Estimated by a model fitted to DFT

1. orthorhombic Ru2Si(010) on top of D03 LaMg3(110): surrogate r²SCAN+rVV10 work of separation 3.17 J/m²
2. B20 PdGa(100) on top of tetragonal TiAl(101): surrogate r²SCAN+rVV10 work of separation 3.09 J/m²
3. δ-Ni2Si(100) on top of cubic MgPd(100): surrogate r²SCAN+rVV10 work of separation 3.62 J/m²
4. rhombohedral Sb(0001) on top of bcc K(100): surrogate r²SCAN+rVV10 work of separation 0.65 J/m²
5. tetragonal Zr2Ni(110) on top of L12 VIr3(110): surrogate r²SCAN+rVV10 work of separation 5.62 J/m²
6. R-3m Ti8C5(0001) on Pn-3m Cu2O(111): surrogate r²SCAN+rVV10 (remark: this method failed a lab check: work of separation) work of separation 5.46 J/m²
7. hexagonal Nb4AlC3(0001) on top of cubic Laves phase HfMo2(111): surrogate r²SCAN+rVV10 work of separation 5.71 J/m²
8. Li(110)/LaAlO3(10−14) interface: surrogate r²SCAN+rVV10 (remark: this method failed a lab check: a work of adhesion's change between two substrates) work of separation 1.34 J/m²
9. marcasite-type CuSe2(010) on top of rhombohedral SrNiF6(11-20): surrogate r²SCAN+rVV10 (remark: this method failed a lab check: work of separation) work of separation 0.48 J/m²
10. P-3m1 TiTe2(0001) on P42/mnm IrO2(100): surrogate r²SCAN+rVV10 work of separation 0.55 J/m²
11. α-Mg3Sb2(0001) on top of rhombohedral Al2O3(0001): surrogate r²SCAN+rVV10 work of separation 2.15 J/m²
12. P-6m2 LiPd(10-10) on Pnma Ru2Si(100): surrogate r²SCAN+rVV10 work of separation 3.71 J/m²
13. orthorhombic CoB(001) on top of hexagonal Cd(0001): surrogate r²SCAN+rVV10 work of separation 2.42 J/m²
14. anti-ThCr2Si2-type La2BiO2(103) on top of tetragonal Ta2Si(101): surrogate r²SCAN+rVV10 work of separation 1.91 J/m²
15. MAX-phase Ti2GaN(0001) on top of bcc Cs(110): surrogate r²SCAN+rVV10 work of separation 0.82 J/m²
16. cubic LaZn(110) on top of face-centered cubic Ni(100): surrogate r²SCAN+rVV10 work of separation 3.49 J/m²
17. C40 NbGe2(10-10) on top of tetragonal FePt(001): surrogate r²SCAN+rVV10 work of separation 3.93 J/m²
18. Pb(111)/YF3(010) interface: surrogate r²SCAN+rVV10 (remark: this method failed a lab check: a work of adhesion's change between two substrates) work of separation 0.26 J/m²
19. Cmcm NbB(001) on P63/mmc ScAl3C3(0001): surrogate r²SCAN+rVV10 (remark: this method failed a lab check: work of separation) work of separation 2.25 J/m²
20. Fm-3m Al(110) on I4mm Pb2ZrTiO6(100) [perovskite (110)]: surrogate r²SCAN+rVV10 (remark: this method failed a lab check: work of separation) work of separation 1.74 J/m²
21. cubic FeCo(110) on top of rhombohedral HgIn(11-20): surrogate r²SCAN+rVV10 work of separation 2.31 J/m²
22. monoclinic Y2Si2O7(110) on top of cubic PbSe(110): surrogate r²SCAN+rVV10 work of separation 0.5 J/m²
23. face-centered cubic Ni(100) on top of cubic SrSe(100): surrogate r²SCAN+rVV10 (remark: this method failed a lab check: work of separation) work of separation 1.28 J/m²
24. orthorhombic Sr2SnS4(010) on top of orthorhombic BaZnF4(010): surrogate r²SCAN+rVV10 work of separation 0.58 J/m²